Surrogate-model predictions

fcc Ag(110) deposited on rhombohedral CuRhO2(10-14) by estimated r2SCAN+rVV10 (remark: this method failed a lab check: work of separation) → work of separation 1.85 J/m²
hexagonal Cd(10-11) deposited on rock-salt LiI(100) by estimated r2SCAN+rVV10 (remark: this method failed a lab check: work of separation) → work of separation 0.31 J/m²
P4/mmm MnPd(110) on P63/mmc Ta2AlC(0001) by estimated r2SCAN+rVV10 → work of separation 4.34 J/m²
cubic ScPt(110) deposited on cubic LaPt2(110) by estimated r2SCAN+rVV10 → work of separation 2.64 J/m²
monoclinic Cu2SnS3(010) deposited on orthorhombic Sc2S3(001) by estimated r2SCAN+rVV10 → work of separation 1.28 J/m²
tetragonal TiAl(001) deposited on trigonal Ti2O(10-10) by estimated r2SCAN+rVV10 → work of separation 4.48 J/m²
rhombohedral NaYS2(10-11) deposited on tetragonal La2O2Te(101) by estimated r2SCAN+rVV10 → work of separation 0.78 J/m²
hexagonal TaS2(0001) deposited on kesterite Cu2ZnGeTe4(100) by estimated r2SCAN+rVV10 (remark: this method failed a lab check: work of separation) → work of separation 0.2 J/m²
tetragonal AlInP2(100) [zincblende (110)] deposited on monoclinic LaVO4(010) by estimated r2SCAN+rVV10 → work of separation 0.73 J/m²
cubic LaMg2(111) deposited on hexagonal LaCu2(0001) by estimated r2SCAN+rVV10 → work of separation 2.43 J/m²